Predictions of a model fitted to DFT for real and hypothetical materials (not first-principles results)

NiPtS3 [R-3], (0001) surface
functional: ML-DFT (r2SCAN)
ionization potential: 5.7 eV

V$_3$SiN [#63]
functional: ML-DFT (r2SCAN)
mean linear thermal expansion at 300 K: 8 ppm/K

silver tetrachloroaluminate [#65]
functional: ML-DFT (r2SCAN)
formation energy: -1.4 eV per atom

non-crystalline La$_{0.61}$Si$_{0.39}$O$_{1.275}$N$_{0.28}$
functional: ML-DFT (r2SCAN)
remark: a learned potential made the glass
formation energy: -3.1 eV/atom

Ca5Ga6GeTe4Se12 [Pnma]
functional: ML-r2SCAN+rVV10
bulk modulus: 34 GPa

Cu in Ti at 750 K
functional: ML-DFT (r2SCAN)
free energy of segregation to grain boundaries: -0.4 eV

LaInO3 [Pnma], N on O's site
functional: ML-r2SCAN with HSE06 band edges
remark: further charges may be stable
transition level above valence band (0/-1): 1.9 eV

SnPd$_2$Sm$_2$ [#127]
functional: ML-DFT (r2SCAN)
resistivity at 300 K: 35 μΩ cm

Au(111) on LaPO4(010) (monazite structure)
functional: ML-r2SCAN+rVV10 with HSE06 band edges
electron barrier: 4.4 eV

Sc$_2$MnZnO$_6$ [#15]
functional: ML-r2SCAN+U
formation energy: -2.8 eV per atom

WPb$_2$MoO$_8$ [#3]
functional: ML-DFT (r2SCAN)
hole mass: 1.8 m_e

CoSc$_4$La$_2$P$_5$ [#11]
functional: ML-hybrid DFT (HSE06)
estimated band gap: 0.0 eV

bilayer CoSe
functional: ML-r2SCAN+rVV10
remark: this method failed a lab check
work of separation: 0.38 J/m²

AlZnHf [#74]
functional: ML-DFT (r2SCAN)
bulk modulus: 125 GPa

Cu$_2$Mg$_2$Te$_3$Cl$_2$ [#164]
functional: ML-r2SCAN+rVV10
formation energy: -0.9 eV per atom

MoV$_2$Ti$_2$Ca$_2$O$_{13}$ [#2]
functional: ML-r2SCAN+U
mean electron effective mass: 4 electron masses

Nb$_6$Se [#148], (11$\bar{2}$0) facet
functional: an ML model of the study of adsorption in HSE06+D4 (starting from r2SCAN's structures)
adsorption energy of C by HSE06+D4: 0.7 eV

film of Re(0001) on BaO-ended BaSnO$_3$(001) (cubic perovskite type)
functional: ML-r2SCAN+rVV10 with HSE06 band edges
electron barrier: -0.5 eV

non-crystalline 57.5SiO$_2$·19.8P$_2$O$_5$·22.8TiO$_2$
functional: ML-r2SCAN with HSE06's shift
remark: a learned potential made the glass; this method failed a lab check
estimated Tauc gap: 4.5 eV

WRu$_2$Mo$_6$Nb$_{18}$Ti$_3$ [#35]
functional: ML-DFT (r2SCAN)
shear modulus: 63 GPa

La(111) on Si-ended Ti3SiC2(0001) (312 MAX structure)
functional: ML-r2SCAN+rVV10
remark: this method failed a lab check
work of separation: 3.2 J/m²

Os$_3$Nd$_2$SrGe$_9$ [#8], (311) facet
functional: ML-DFT (r2SCAN)
surface energy: 1.2 J/m²

LaMg3Co8 [R3m]
functional: ML-DFT (r2SCAN)
plasma frequency: 3.6 eV

Hf$_{0.9}$Si$_{0.1}$O$_2$ on a GaN substrate
functional: ML-r2SCAN with hybrid band edges
remark: a learned potential made the glass; this method failed a lab check
electron barrier: 2.1 eV